Machine-learning estimates, not calculations

| compound | method | ideal work of separation (W<sub>sep</sub>) [J/m2] |
|---|---|---|
| Fm-3m BaTe(100) on Ibam Ba2ZnSb2(010) | ML-predicted r²SCAN+rVV10 | 0.75 |
| In(001) grown on LiZn(110) | ML-predicted r²SCAN+rVV10 | 1.52 |